A fitted model's guesses for possibly hypothetical materials (not first-principles results)

- Ge4 Mg3 Os4 Zr1 (C2/m): ML-r²SCAN shear modulus 78 GPa
- Al1 Cu1 Y2 (Amm2), (001) surface: ML-r²SCAN surface energy 0.94 J/m2
- Ce1 Te2 Tl1 (R$\bar{3}$m): ML-GW (G0W0 from r2SCAN) estimated band gap 1.64 eV
- PdAs$_{2}$(100) (Pa$\bar{3}$)/Rb$_{2}$PbCl$_{6}$(110) (Fm$\bar{3}$m) interface: ML-r2SCAN+rVV10 (remark: this method failed a lab check) work of separation 0.65 J/m²